Task: estimate the ML-DFT (r2SCAN) result for stillwellite-type lanthanum borogermanate (space group No. 152).
Answer: birefringence 0.030

Task: estimate the ML-r²SCAN+rVV10 result for CoNbO4 (space group P2/c).
Answer: lead of parallel spins over the best other order -11 meV per magnetic atom

Task: estimate the ML-DFT (r2SCAN) result for TbMgSi2 (space group I41/amd).
Answer: reflectance (450 nm) 51.6 %

Task: estimate the ML-r²SCAN with HSE06's shift result for 63SiO₂–17Al₂O₃–15.8TiO₂–4.2B₂O₃ glass (mol%) (remark: a learned potential made the glass; this method failed a lab check).
Answer: refractive index at 633 nm 1.602

Task: estimate the ML-DFT (r2SCAN) result for Ag2BiInS4 (space group Pmn21).
Answer: hole polaron mass 1.27 m_e

Q: What does ML-DFT (r2SCAN) give for cadmium sulphate (space group No. 63)?
A: The isochoric specific heat at 298 K is 0.475 J/(g K).

Task: estimate the ML-r²SCAN shifted to the HSE06 gap result for rubidium tellurate (space group No. 70).
Answer: Abbe number 39.8

Task: estimate the ML-DFT (r2SCAN) result for strontium cyanamide (space group No. 166) (absolute temperature 300 K).
Answer: lattice thermal diffusivity 4.4 mm²/s